PtMnSi in F-43m / ML-r2SCAN / interband ε_2 at 2 eV: 8
BaC₄O₄ (barium squarate) in I4/mcm / ML-r2SCAN / average longitudinal optical (LO) phonon energy: 40 meV
Mo₈W₃Ru in Cmmm / ML-r2SCAN / ρ·λ: 9 ×10⁻¹⁶ Ω m²
Na6Sn2(BO3)4(TeO4) in Fd-3 / ML-HSE06 / estimated minimum direct energy gap: 4.7 eV
Zn₂Ir₂Co₂FeMn in P-4m2 / ML-r2SCAN / bulk modulus (K): 191 GPa
Hf(0001) on In2O3(110) (bixbyite structure) / ML-r²SCAN+rVV10 / interfacial distance: 1.1 Å
Nb2CoRh3 in Cmmm / ML-r2SCAN / interband ε_2 at 2 eV: 40
CdBe₂Np₂Mg₃O₁₂ in P-1 / ML-r²SCAN shifted to the HSE06 gap / photon energy hν at the 10 per micron onset of direct absorption: 4.6 eV
SrCaAg2Ge2 in P-3m1 / ML-r2SCAN / Debye temperature: 256 K
ZnAlON in Pmc21 / ML-r2SCAN / frequency of the highest phonon mode: 887 cm⁻¹
Sm(SO₄)(OH) (samarium hydroxide sulfate) in C2/c / ML-r²SCAN shifted to the HSE06 gap / α at 589 nm (direct transitions only): 0 per μm
Ag5Zn3 in Cmmm / ML-r2SCAN / ρ·λ: 9 ×10⁻¹⁶ Ω m²
Au₈Hg₂Ge in Immm / ML-r2SCAN / ρλ along the most favorable axis: 12 ×10⁻¹⁶ Ω m²
SnPd₇Te₂ in I4/mmm / ML-r2SCAN / reflectance at 550 nm: 57 %
Bi₁₅SnAg₃Cu₂ in R-3m / ML-r²SCAN+rVV10 / E_form (SOC): 0.1 eV/atom
Bi (0001)/RuSi (110) interface / ML-r²SCAN+rVV10 (remark: this method failed a lab check) / wetting angle θ: 0 °
Pd₃CaB in P2₁/m / ML-r2SCAN / C11: 174 GPa
CsH (cesium hydride) in Fm-3m / ML-r2SCAN / conduction-band polaron binding energy: 153 meV
Sr₆ScCrGa₆O₁₈ in R-3 / ML-r²SCAN+U / logarithmic derivative of the magnetic moment with respect to volume: 0.1
Ba20Bi5Te9O6 in Cm / ML-r²SCAN+rVV10 / rms electron group velocity at E_F: 1.8 ×10⁵ m/s
WTi₅ in C2/m / ML-r2SCAN / C33: 191 GPa
Ta₂CY(001) slab in P4/mmm / ML-r2SCAN / average surface stress (f_xx + f_yy)/2 (positive in tension): 1.7 N/m
AlAuCo₂ in P4/mmm / ML-r2SCAN / C66: 88 GPa
CrS₅Al₄ in P4/mmm / ML-r2SCAN / Debye velocity: 4.4 km/s
RhAlLa₁₂O₃₃ in R-3c / ML-HSE06 / below-gap reflectance: 0.13
IrCa₂TlI₈ in P2/m / ML-r²SCAN+rVV10 / cohesive energy of the solid: 3.1 eV/atom
Mn₅Zn₃Mg₇O₁₅ in P1 / ML-r²SCANh / maximum local magnetic moment: 4 Bohr magnetons
IrSn₃Ga₂Ca in Cm / ML-r2SCAN / ρλ along the most favorable axis: 18 ×10⁻¹⁶ Ω m²
Ta₂SnO₆ in C2/c, point defect Hᵢ, in the growth that favours it most / ML-r²SCAN with HSE06 band edges (remark: further charges may be stable) / energy of formation for net charge +1 with the electron chemical potential at the VBM: -0.6 eV
Zn9Si2Ir3Pt11 in Cmmm / ML-r2SCAN / reflectance at 550 nm: 56 %
K2YbF4 in I4/mmm / ML-r2SCAN / cell volume per atom: 19 Å³/atom
CdCa₂SrF₈ in Pmmm / ML-r2SCAN / electron DOS effective mass: 0.6 m_e